# Output of a DFT surrogate for known or invented materials (not calculations)

The F_O defect in AlZnON (Pmc2_1, No. 26) was studied in ML-HSE (remark: further charges may be stable), where its E(0/−) - E_VBM equals 3.5 eV.
non-crystalline Si32.5Al1O66.5 was studied in ML-r²SCAN (remark: a learned potential made the glass), where its energy of formation (E_form) equals -2.9 eV per atom.
Within ML-HSE, the (010) surface plane of AuKS5 (Ibam, No. 72) (from the bulk band edges) is found to have an ionisation energy of 5.9 eV.
Be in Ti at 650 K was studied in ML-r²SCAN, where its grain boundary segregation free energy equals -0.4 eV.
Within ML-r²SCAN, Co2Si on O-terminated diamond(111) is found to have an interfacial energy σ of -3.0 J m-2.
the Sn(100)/1L α-In2Se3 (tetrahedral In down) junction was studied in ML-r²SCAN+rVV10, where its Wad (unrelaxed) equals 0.3 J m-2.
Within ML-r²SCANh, Ba2CoAg2S (Cmc2_1, No. 36) is found to have an E_form of -0.7 eV per atom.
PbZrO3/LaAl0.25Sc0.75O3 on BaSnO3(001) was studied in an ML model of a dielectric-dependent hybrid + SOC (remark: this method failed a lab check), where its valence band step from LaAl0.25Sc0.75O3 to PbZrO3 equals 0.7 eV.